LaRuRhSi2 (I-4m2) was studied in ML-r2SCAN, where its predicted electronic band gap equals 0.00 eV.
Within ML-r2SCAN, Sr2Be3Sc2SiO10 (R3m, rhombohedral) is found to have a predicted electronic band gap of 4.24 eV.